1L MoS2/Ti(10-10) by ML-r2SCAN+rVV10 with HSE06 band edges (remark: this method failed a lab check) → electron barrier height 1.12 eV